tetragonal MgNb<sub>2</sub>Rh<sub>3</sub> intermetallic (P4/mmm) | ML-DFT-r2SCAN | bare plasma frequency ω<sub>pl</sub>: 5.44 eV
triclinic Zn<sub>2</sub>Ca<sub>4</sub>Te<sub>2</sub>Se<sub>3</sub>S<sub>4</sub> (P-1) | ML-DFT-r2SCAN | K<sub>0</sub>: 40.7 GPa
monoclinic calcium aluminum fluoride CaAlF<sub>5</sub> (C2/c), Si<sub>Al</sub> | ML-r²SCAN with HSE06 band edges (remark: further charges may be stable) | donor level (1+/0) above E<sub>v</sub>: 7.63 eV
tetragonal sodium calcium uranium fluoride Na<sub>2</sub>CaUF<sub>8</sub> (I-4m2), interchange of one Ca atom and one Na atom, charge: 0 | ML-r²SCAN+U | E<sub>f</sub> (close antisite pair): -0.07 eV
Na2AsSe2S (C2/m) | ML-r²SCAN+rVV10 (remark: without LO-TO splitting) | highest Γ-point phonon frequency: 393 cm-1
tetragonal Pb<sub>2</sub>Sn<sub>6</sub>AgIn<sub>3</sub>La<sub>4</sub> (P4mm) | ML-DFT-r2SCAN | K<sub>0</sub>: 54 GPa
amorphous Nb62Zr38 oxide | ML-r²SCAN+rVV10 (remark: a learned potential made the glass) | mass density: 4.79 g cm⁻³
monoclinic zirconium tungsten oxide ZrW<sub>2</sub>O<sub>8</sub> (C2/c) | ML-DFT-HSE06 | static dielectric constant κ: 12.8
amorphous Si81Al19 oxynitride with 40% N | ML-r²SCAN+rVV10 (remark: a learned potential made the glass) | E: 150 GPa
tetragonal scandium zirconium antimonide ScZr<sub>3</sub>Sb<sub>2</sub> (P4/nmm) | ML-DFT-r2SCAN | bulk resistivity at room temperature: 38.0 μΩ-cm
tetragonal BeSrSbH (P4/nmm) | ML-r²SCAN+rVV10 | heat of formation: -0.63 eV per atom
melt-quenched amorphous P<sub>2</sub>O<sub>5</sub>–SiO<sub>2</sub> (40.8 mol% P<sub>2</sub>O<sub>5</sub>, 59.2 mol% SiO<sub>2</sub>) | ML-r²SCAN with HSE06's shift (remark: a learned potential made the glass; this method failed a lab check) | estimated Tauc bandgap E<sub>g</sub>: 7.58 eV